ML-r2SCAN meta-GGA predicts that tetragonal CaAu4Ga4 in #137 has a worst-axis ρ_0λ of 18.3 ×10⁻¹⁶ Ω m².

ML-r2SCAN meta-GGA gives tetragonal CaPdMoGe in #129 a worst-axis ρ_0λ of 74 ×10⁻¹⁶ Ω m².

ML-r2SCAN meta-GGA gives orthorhombic ZrPdAl in #38 a worst-axis ρ_0λ of 31.7 ×10⁻¹⁶ Ω m².

ML-r2SCAN meta-GGA gives orthorhombic TmRhGe in #44 a worst-axis ρ_0λ of 40.3 ×10⁻¹⁶ Ω m².

ML-r2SCAN meta-GGA gives trigonal La2MgIr2 in #152 a worst-axis ρ_0λ of 48.6 ×10⁻¹⁶ Ω m².

ML-r2SCAN meta-GGA gives MgVB3 in Cmcm a worst-axis ρ_0λ of 75 ×10⁻¹⁶ Ω m².

ML-r2SCAN meta-GGA predicts that Ti5Ga15Tc8Ru12 in Cmc21 has a worst-axis ρ_0λ of 54 ×10⁻¹⁶ Ω m².

ML-r2SCAN meta-GGA predicts that SrCa2MgRh in P4/mmm has a worst-axis ρ_0λ of 22.7 ×10⁻¹⁶ Ω m².

ML-r2SCAN meta-GGA predicts that tetragonal CaPd2ZnGa in #119 has a worst-axis ρ_0λ of 14.0 ×10⁻¹⁶ Ω m².

ML-r2SCAN meta-GGA predicts that tetragonal In3Sb3As2Se in #107 has a worst-axis ρ_0λ of 178 ×10⁻¹⁶ Ω m².

ML-r2SCAN meta-GGA predicts that ZrNb28GaRh2 in P-62m has a worst-axis ρ_0λ of 12.4 ×10⁻¹⁶ Ω m².

ML-r2SCAN meta-GGA gives tetragonal Zr3Cr12Ga in #123 a worst-axis ρ_0λ of 69 ×10⁻¹⁶ Ω m².

ML-r2SCAN meta-GGA gives monoclinic In4Cu3SnPt3Au in #15 a worst-axis ρ_0λ of 19.2 ×10⁻¹⁶ Ω m².

ML-r2SCAN meta-GGA predicts that tetragonal Nb2VCrMo2Ru2 in #99 has a worst-axis ρ_0λ of 17.8 ×10⁻¹⁶ Ω m².

ML-r2SCAN meta-GGA predicts that tetragonal CaPrIr2Ge4 in #99 has a worst-axis ρ_0λ of 53 ×10⁻¹⁶ Ω m².

ML-r2SCAN meta-GGA gives Ca4ZnY in C2/c a worst-axis ρ_0λ of 49.4 ×10⁻¹⁶ Ω m².